Estimates, from a fitted model

# ML-estimated lattice thermal conductivity [W/mK]; ML-estimated formation enthalpy [eV per atom]; ML-estimated incompressibility [GPa]; ML-estimated Debye temperature [K]
Ca₀.₉₂Sr₀.₀₈Co₁.₈₆As₂ 4.94 -0.64 65 269
Cd₂Ce₄B₅ 9.1 -0.50 89 324
Al₂Mn₅Sb₆ (#62) 2.60 -0.21 48.1 259
LuFeSn 4.40 -0.42 92 259
Ca3Zn6Cd6As10 1.30 -0.52 58 258
In2GeTe4 (R-3m) 0.62 -0.32 29.3 166
Ba₂CsP₂ 0.95 -1.00 25.3 161
Ca₀.₉₈Fe₃.₉₂Ru₀.₀₈Sb₁₂.₀₈ 1.58 -0.19 90 293
AgPdSb6 1.04 -0.13 65 186
HoGeRu₂ 7.0 -0.62 181 342
Ag3SiSb7 0.80 0.01 52 187
Bi₂BaCa₂ 1.99 -1.06 28.7 180
La₀.₈₀₁Pr₀.₀₈₉Co₄Te₁₂.₀₂ 2.10 -0.38 70 264
Ru₂AlMo (#225) 10.1 -0.39 261 432
MgTiRh₂Sb₂ (#216) 2.73 -0.69 122 289
Bi₁.₈Sc₀.₂Se₃ 0.81 -0.45 43.5 178
Al₂Be₅Ge₆ 7.6 -0.02 84 414
MoAg₂S₄ 0.89 -0.35 19.6 175
Bi₂Cd₂Eu 1.30 -0.45 36.7 142
Ni₈SbP₇ 4.15 -0.47 150 409
La0.89Fe4Sb11.87Bi0.15 1.41 -0.22 91 307
LaMn₀.₉₃As₀.₀₆Sb₁.₉₄ 2.02 -0.84 59 233
In₅TlO₇ 3.40 -1.68 130 318
Bi₂Zn₂Eu (#164) 1.94 -0.47 40.2 168